SnHg2S4 in Pnma was studied in ML-r2SCAN meta-GGA (remark: without LO-TO splitting), where its maximum zone-center phonon frequency (no LO-TO splitting) equals 365 cm^-1.

Pd3LaH6 in P1 was studied in ML-r2SCAN meta-GGA, where its shear modulus μ equals 26.5 GPa.

an orthorhombic ruthenium diphosphide (101)/rhombohedral RbTbSe2(10-11) heterostructure was studied in ML-r2SCAN+rVV10 with HSE06 band edges (remark: 4f levels left out), where its valence band lineup (RuP2 measured from RbTbSe2) equals 0.87 eV.

Within ML-DD-r2SCANH with spin-orbit coupling, BiZn2NaS4 in I-42m is found to have a predicted energy band gap of 2.24 eV.

Within ML-r2SCAN+U, the (010) surface of Sr3VO6 in Cmc21 (from the bulk band edges) is found to have an IP of 5.28 eV.

Within ML-r2SCAN and r2SCAN+rVV10, Rb3Sb2Cl9 in P-3m1 is found to have a high-frequency relative permittivity of 3.50.

Be4As5In6Te in F-43m was studied in ML-r2SCAN meta-GGA, where its K_0 equals 59 GPa.

Within ML-r2SCAN+rVV10 with HSE06 band edges, a native Mg interstitial (Mg_i) in Mg7ZnTe8 in F-43m (remark: further charges may be stable) is found to have a charge-state transition level (+1/0) referenced to the VBM of 2.53 eV.